Estimates from a network trained on simulations for known or invented materials

crystal, symmetry, system, method, remark, total magnetic moment difference (cell with one vacancy minus perfect cell) [Bohr magnetons]
monoclinic Sr8As2S5, C2/m, neutral S monovacancy (VS), ML-r²SCAN, -, 0.006
LaAuN2, R-3m, neutral N vacancy, ML-r²SCAN, -, 0.700
cubic Ag4Hf3S8, P4_132, neutral S monovacancy (VS), ML-r²SCAN, -, 0.000
orthorhombic Y2AgS, Cmcm, neutral Y monovacancy (VY), ML-r²SCAN+rVV10, -, 0.000
Ho3InN, Pnma, neutral N vacancy, ML-r²SCAN, 4f moments left out, -0.001
PbPr2PdO5, P4/mbm, neutral O vacancy, ML-r²SCAN, 4f moments left out, -0.003
orthorhombic Sc3HfN2, Cmcm, neutral N monovacancy (VN), ML-r²SCAN, -, 0.006
hexagonal AlSi3N5, P6_3, neutral N monovacancy (VN), ML-r²SCAN, -, 1.040
monoclinic Ac2NiTe4, P2_1, neutral Ni monovacancy (VNi), ML-r²SCAN+rVV10, -, 0.579
monoclinic NdTmS3, P2_1/m, neutral S monovacancy (VS), ML-r²SCAN+rVV10, 4f moments left out, 0.007
tetragonal AgFeOMo, P4/nmm, neutral Ag monovacancy (VAg), ML-r²SCAN, -, 0.015
orthorhombic AlZn3In2Bi3S12, Imma, neutral S monovacancy (VS), ML-r²SCAN, -, -0.002
rhombohedral DyBiTe3, R3m, neutral Te monovacancy (VTe), ML-HSE06+D3, 4f moments left out, 0.000
MoSi2, I4/mmm, neutral Mo vacancy, ML-r²SCAN, -, 0.006
trigonal Er4Ti24MnS11, P3m1, neutral S monovacancy (VS), ML-r²SCAN, 4f moments left out, 0.015
orthorhombic PrAlO3, Pnma, neutral O monovacancy (VO), ML-r²SCAN, 4f moments left out, 0.000
AgZn2AlSe4, I-42m, neutral Se vacancy, ML-HSE06, -, 0.002
CaCr2SiCO8, Fd-3m, neutral O vacancy, ML-r²SCAN+U, -, 1.617
tetragonal Cr2Y, I4/mcm, neutral Cr monovacancy (VCr), ML-r²SCAN, -, 2.579
Cu2BeGeO4, I-4, neutral O vacancy, ML-r²SCAN+rVV10, -, 0.001
monoclinic Y3FeTi3O12, Pm, neutral O monovacancy (VO), ML-r²SCAN+U, -, 0.009
tetragonal Pt4Ge, P4/nmm, neutral Pt monovacancy (VPt), ML-r²SCAN, -, 0.000
monoclinic MnBe2Cd6Te8Se, Pc, neutral Te monovacancy (VTe), ML-r²SCAN, -, 0.000
orthorhombic Rb2AgNbSe4, Fddd, neutral Se monovacancy (VSe), ML-r²SCAN+rVV10, -, -0.003